formula	functional	remark	predicted gap with tail states [eV]
amorphous Al₀.₅₅Si₀.₄₅O₁.₁₃N₀.₄	ML-HSE06 hybrid DFT	a learned potential made the glass	4.46